Estimates for ideal, clean interfaces

[ML-r²SCAN+rVV10] P21/m TaSe3(10-2) on Fm-3m Rb2SnCl6(110) (remark: this method failed a lab check: work of separation): W_sep = 0.2 J/m^2